- Ca3BiO3Cl3 [Pnma], (100) surface, from the bulk band edges: ML-hybrid DFT (HSE06) ionization potential 7.35 eV